Estimated by a model fitted to DFT

surrogate HSE06 run on β-silicon nitride, complex formed by a lithium interstitial and the nitrogen vacancy (remark: shallow levels aren't counted) finished: transition level above valence band (-1/-2) = 4.81 eV